# A fitted model's guesses for possibly hypothetical materials (not simulated directly)

1L BiOBr supported on Pt<sub>3</sub>Sn(111) by ML-r2SCAN+rVV10 → W<sub>ad</sub> (unrelaxed) 0.35 J/m^2
1L GaSe supported on HfSiS by ML-r2SCAN+rVV10 → W<sub>ad</sub> (unrelaxed) 0.27 J/m^2
1L PdSe<sub>2</sub> supported on TaN(100) by ML-r2SCAN+rVV10 → W<sub>ad</sub> (unrelaxed) 3.73 J/m^2
monolayer SnS2 on ZrTe2 by ML-r2SCAN+rVV10 → W<sub>ad</sub> (unrelaxed) 0.22 J/m^2
monolayer BiOCl on NbS2 by ML-r2SCAN+rVV10 → W<sub>ad</sub> (unrelaxed) 0.22 J/m^2
1L BiOCl supported on Tl(0001) by ML-r2SCAN+rVV10 → W<sub>ad</sub> (unrelaxed) 0.33 J/m^2
1L MoTe<sub>2</sub> supported on Pb(111) by ML-r2SCAN+rVV10 → W<sub>ad</sub> (unrelaxed) 0.43 J/m^2
1L MoSSe (S side down) supported on RuAl(110) by ML-r2SCAN+rVV10 → W<sub>ad</sub> (unrelaxed) 1.64 J/m^2
1L PtTe<sub>2</sub> supported on ZrN(100) by ML-r2SCAN+rVV10 → W<sub>ad</sub> (unrelaxed) 1.38 J/m^2
monolayer ZrSe2 on Zn(10-10) by ML-r2SCAN+rVV10 → W<sub>ad</sub> (unrelaxed) 0.49 J/m^2
1L MoSi<sub>2</sub>N<sub>4</sub> supported on Ru(0001) by ML-r2SCAN+rVV10 → W<sub>ad</sub> (unrelaxed) 0.50 J/m^2
1L ZrSe<sub>2</sub> supported on Y(10-10) by ML-r2SCAN+rVV10 → W<sub>ad</sub> (unrelaxed) 2.38 J/m^2
1L MoTe<sub>2</sub> supported on IrTe<sub>2</sub> by ML-r2SCAN+rVV10 → W<sub>ad</sub> (unrelaxed) 0.35 J/m^2
monolayer HfS2 on ZrN(100) by ML-r2SCAN+rVV10 → W<sub>ad</sub> (unrelaxed) 1.74 J/m^2
1L MoSe<sub>2</sub> supported on Ta<sub>2</sub>Se by ML-r2SCAN+rVV10 → W<sub>ad</sub> (unrelaxed) 0.35 J/m^2
monolayer α-In2Se3 (tetrahedral In down) on Rh(100) by ML-r2SCAN+rVV10 → W<sub>ad</sub> (unrelaxed) 3.16 J/m^2